Surrogate-model predictions

| compound | space group | case | method | remark | result |
|---|---|---|---|---|---|
| CuAu-I ordered InGaAs2 | P-4m2 | Ga on As's site next to Nb on Ga's site, an ordered alloy | estimated HSE06 | shallow levels aren't counted | ε(+1/0) referenced to the valence band edge 0.02 eV |
| wurtzite AlN | P63mc | Zr atom occupying an Al site beside Nb replacing an Al atom | ML-predicted HSE06 | shallow levels aren't counted | ε(+2/+1) referenced to the valence band edge 3.06 eV |
| monoclinic HfO2 | - | N at an interstitial site paired with Hf at a site normally held by O at nearest-neighbour distance | ML-estimated HSE06 | shallow levels aren't counted | energy of the -1/-2 transition above the valence band top 4.53 eV |
| diamond cubic Si | - | complex of a single Si vacancy and interstitial Fe at nearest-neighbour separation | ML-estimated HSE06 | shallow levels aren't counted | (0/-1) level measured from the valence band maximum 0.81 eV |
| bixbyite In2O3 | - | Zn substituting for In paired with a Cu interstitial | ML-estimated HSE06 | shallow levels aren't counted | energy of the +1/0 transition above the valence band top 2.04 eV |
| zircon, ZrSiO4 | - | P replacing a Si atom paired with Re substituting for Si | surrogate HSE06 | shallow levels aren't counted | ε(+1/0) − E_V 5.06 eV |
| zinc-blende GaAs | - | substitutional gallium on the arsenic sublattice next to magnesium replacing a gallium atom | surrogate HSE06 | shallow levels aren't counted | ε(0/-1) − E_V 0.54 eV |
| tetragonal SrTiO3 | - | Fe on Sr's site next to N on O's site | ML-estimated HSE06 | shallow levels aren't counted | +6/+5 level relative to the VBM 0.92 eV |
| cubic Y2O3 | Ia-3 | nearest-neighbor pair of P at an Y site and Al substituting for Y | surrogate HSE06 | shallow levels aren't counted | location of ε(-2/-3) above the valence band edge 5.3 eV |
| 2H-WSe2 | P63/mmc | Sb on the W site beside Nb substituting for W | ML-predicted HSE06 | shallow levels aren't counted | ε(-1/-2) above the valence band maximum 0.33 eV |
| rutile SnO2 | - | Te_O-V_O pair | ML-predicted HSE06 | shallow levels aren't counted | transition level above valence band (+4/+2) 0.56 eV |
| zincite (ZnO) | - | Ag on Zn's site next to Sc on Zn's site | ML-predicted HSE06 | shallow levels aren't counted | transition level above valence band (+1/0) 0.72 eV |
| α-Al2O3 | - | Li_Al-Ta_Al complex | ML-estimated HSE06 | shallow levels aren't counted | +1/0 ionization level above the VBM 0.69 eV |
| rhombohedral LaAlO3 | - | Lu in place of one La atom beside Ga in place of one O atom | ML-estimated HSE06 | shallow levels aren't counted | +3/+1 level, VBM-referenced 2.64 eV |
| β-Si3N4 | - | As in place of one N atom next to a H interstitial | estimated HSE06 | shallow levels aren't counted | transition level above valence band (+1/-1) 3.27 eV |
| 4H-SiC | P63mc | Be on the Si sublattice and one N atom in an interstitial position on neighbouring sites | ML-HSE06 | shallow levels aren't counted | +2/+1 thermodynamic level (from VBM) 0.13 eV |
| monoclinic Ga2O3 | - | Ti at a Ga site beside Ag at a Ga site | surrogate HSE06 | shallow levels aren't counted | E(+2/+1) − E_VBM 0.27 eV |
| rutile GeO2 | - | Cu in place of one Ge atom next to N on the O site | ML-HSE06 | shallow levels aren't counted | position of the 0/-2 level above the VBM 1.78 eV |
| diamond-cubic Ge | No. 227 | complex formed by vanadium at a substitutional site and the F interstitial | ML-estimated HSE06 hybrid DFT | shallow levels aren't counted | transition level above valence band (0/-2) 0.74 eV |
| zinc-blende SiGe | F-43m | nearest-neighbor pair of a carbon interstitial and nitrogen on the germanium site, an ordered alloy | ML-estimated HSE06 | shallow levels aren't counted | 0/-1 thermodynamic level (from VBM) 0.62 eV |
| Hf0.5Zr0.5O2 in hafnia's polar orthorhombic form, with Hf and Zr in alternate (001) planes | - | single Hf atom replacing O as a nearest neighbour of an empty Zr lattice site | surrogate HSE06 | shallow levels aren't counted | (+4/+2) level measured from the valence band maximum 2.22 eV |
| hafnon, HfSiO4 | - | nearest-neighbor pair of a Nb_Hf substitution and substitutional manganese on the silicon sublattice | surrogate HSE06 | shallow levels aren't counted | position of the -3/-4 level above the VBM 6.89 eV |
| monoclinic ZrO2 | P21/c | magnesium at a zirconium site next to substitutional phosphorus on the zirconium sublattice | surrogate HSE06 | shallow levels aren't counted | ε(+1/-1) referenced to the valence band edge 1.39 eV |
| cubic ZnS | - | complex of a single Cl interstitial and Na at a site normally held by Zn at nearest-neighbour separation | surrogate HSE06 | shallow levels aren't counted | ε(0/-1) referenced to the valence band edge 1.52 eV |
| zinc-blende BAs | - | nearest-neighbor pair of Sc replacing a B atom and a F atom occupying an As site | ML-estimated HSE06 | shallow levels aren't counted | 0/-1 level, VBM-referenced 1.3 eV |
| bulk hexagonal BN | - | nearest-neighbor pair of a Li atom occupying a B site and La in place of one B atom | ML-HSE06 | shallow levels aren't counted | thermodynamic charge transition level (+1/0) from the valence band 1.38 eV |
| hexagonal La2O3 | P-3m1 | nearest-neighbour pair of the Cl-on-O substitution and the Te-on-O substitution | surrogate HSE06 | shallow levels aren't counted | thermodynamic charge transition level (+3/+1) from the valence band 1.83 eV |
| cubic CaF2 | - | sulfur atom occupying a fluorine site paired with a C_i interstitial | surrogate HSE06 | shallow levels aren't counted | +3/+1 charge-state transition energy above the VBM 3.5 eV |
| wurtzite BeO | - | As_Be-I_O complex | estimated HSE06 | shallow levels aren't counted | ε(0/-1) − E_V 7.54 eV |
| InGaZnO4 | P2/m | B_In-Ti_In pair, an ordered alloy | ML-estimated HSE06 | shallow levels aren't counted | position of the +2/+1 level above the VBM 0.12 eV |
| low quartz (SiO2) | - | hafnium at a silicon site paired with substitutional potassium on the silicon sublattice | estimated HSE06 | shallow levels aren't counted | +2/+1 level relative to the VBM 0 eV |
| sinoite (Si2N2O) | - | nearest-neighbour pair of an interstitial Cr atom and C at a site normally held by O | estimated HSE06 | shallow levels aren't counted | transition level for -1/-2 relative to the VBM 5.58 eV |